Surrogate-model predictions

monoclinic ZrO2 [P21/c], Al on Zr's site next to S on O's site / ML-HSE / binding energy (positive if they attract) (Al_Zr(-1) + S_O(+6) → Al_Zr–S_O(+5)) 3.43 eV
hafnia [Pca2_1], Y–K complex (Y_Hf–K_i) / ML-HSE / binding energy (positive if they attract) (Fermi level at the conduction band's bottom) 0.14 eV
4H-silicon carbide, F–F complex (F_C–F_C) / surrogate HSE / binding energy (positive if they attract) (Fermi level at the valence band's top) -2.11 eV
diamond-cubic germanium [Fd-3m], Sb–Cl complex (Sb_Ge–Cl_i) / surrogate HSE / binding energy (positive if they attract) (Sb_Ge(+1) + Cl_i(+1) → Sb_Ge–Cl_i(+2)) -0.3 eV
alpha-quartz germania [P3_121], Li–Zr complex (Li_Ge–Zr_Ge) / surrogate HSE / binding energy (positive if they attract) (Li_Ge(+1) + Zr_Ge(+1) → Li_Ge–Zr_Ge(+2)) 1.37 eV